compound; symmetry; method; result
KY2OsO6; P21/c, No. 14; ML-PBEsol+U; electronic polarisability 18.2 Å³ per formula unit
Y16Zn2Rh3Se12O6; P-4m2, No. 115; ML-r2SCAN meta-GGA; density 5.98 g/cm³
Ti3CrC4; Pm-3m, No. 221; ML-r2SCAN meta-GGA; daylight through a 10 nm film 24.0 %
Ba3In2P4; C2/c, No. 15; ML-r2SCAN meta-GGA; strongest infrared line 217 cm-1
LaHCl2; P63/mmc, No. 194; ML-r2SCAN+rVV10; electron mass (in the ab plane) 4.1 m_e
NaZnInF4; P21/m, No. 11; ML-r2SCAN with spin–orbit coupling; r2SCAN gap with the coupling 2.81 eV
Na4In3Si3O12I; P-43n, No. 218; ML-r2SCAN meta-GGA; largest clamped film e31f 0.355 C/m²
Y2Sc2Ge2Mn; I4/mmm; ML-r2SCAN meta-GGA; spin polarisation of current 42 %
CaMnO4; P21/c, No. 14; ML-r2SCAN+U shifted to the HSE06 gap; birefringence at long wavelengths 0.216
Hf5Th4Sc6Sn6Sb9; P-4m2, No. 115; ML-r2SCAN meta-GGA; colour CIELAB (L*) 74.7
Y2CuAs7; P4mm, No. 99; ML-r2SCAN meta-GGA; elastic constant (C44) 25.8 GPa
LiPr2Ni2; P2/m, No. 10; ML-r2SCAN meta-GGA; interband ε2 (1.5 eV) 25.3